ML-r2SCAN with HSE06's shift gives non-crystalline S0.46Bi0.44Si0.1 (remark: a learned potential made the glass; this method failed a lab check) an estimated optical gap E_opt from Tauc extrapolation of 1.1 eV.
ML-r2SCAN gives La2YFe2CoSnAu2 in Cmm2 a bulk modulus of 80 GPa.
ML-HSE06 gives the v_{Na} defect in NaVO3NH3 in P63, No. 173 (remark: further charges may be stable) a trap level Et − Ev (0/-) of 1.0 eV.
ML-r2SCAN+rVV10 predicts that I41/amd YSi2(001) on Pm-3m TaIr3(100), fit 2 (remark: this method failed a lab check) has an ideal work of separation of 6.0 J m-2.
ML-r2SCAN predicts that TiGeCOF9 in C2/c, No. 15 has a high-frequency dielectric constant ε∞ (r2SCAN) of 2.1.
ML-r2SCAN gives EuCu11SiO4(PO4)3 in Cm, No. 8 an estimated VBM–CBM gap of 0.0 eV.
ML-r2SCAN gives Ra2Hf3Mg4N8 in I4/mcm, No. 140 a conduction-band effective mass of 0.6 m_e.
ML-HSE06+SOC gives In0.0625Al0.25Ga0.6875N/AlGaN (Al content 31.25%) on a (0001) ZnO substrate (remark: this method failed a lab check) a valence band lineup (In0.0625Al0.25Ga0.6875N measured from Al0.3125Ga0.6875N) of 0.0 eV.
ML-r2SCAN gives a (101)-oriented surface of V2Co in I4/m, No. 87 an E_vac − EF of 3.9 eV.
ML-r2SCAN+rVV10 predicts that tetragonal Zr2Si (211) on cubic ZrRh3 (100) (remark: this method failed a lab check) has an ideal work of separation of 5.2 J m-2.
an ML model of a learned potential gives non-crystalline Si0.52Y0.29Sc0.19O1.76 a specific mass of 3.4 g cm⁻³.
ML-r2SCAN predicts that a (101)-oriented surface of Pd8Y2Se in P4/mmm, No. 123 has an E_vac − EF of 4.2 eV.
ML-r2SCAN+rVV10 with HSE06 band edges gives Pnma Co2Si(001) on P21/m HfSe3(001) (remark: this method failed a lab check) a Schottky barrier Φn of 0.1 eV.
ML-r2SCAN+rVV10 with HSE06 band edges predicts that trigonal Te (10-10) with a tetragonal SrGa4 (112) overlayer (remark: this method failed a lab check) has a Schottky barrier Φn of 0.3 eV.
ML-r2SCAN predicts that Zr4Mg2O in Fd-3m, No. 227 has a ΔEf of -0.8 eV per atom.
ML-r2SCAN+rVV10 gives a (001)-oriented surface of Zn2ZrO4 in P4/nmm, No. 129 a VBM depth below vacuum of 6.3 eV.